Surrogate-model predictions for known or invented materials (not first-principles results)

crystal  space group  system  method  ionisation energy [eV]
Cu2MgO4  P2/c  (010) surface, from the bulk band edges  ML-r²SCAN  7.06
Al3 F1 O4(0 1 0)  Cc, monoclinic  from the bulk band edges  ML-r²SCAN  8.32